According to ML-r²SCAN+rVV10 with HSE06 band edges, the YSF (0001)/AlAs (110) interface has a valence band offset (YSF relative to AlAs) of -2.0 eV.
At the ML-r²SCAN+rVV10 with HSE06 band edges level, a PrH2 (111)/PrBr3 (10-10) stack (remark: this method failed a lab check; 4f levels left out) shows an electron barrier height of 0.3 eV.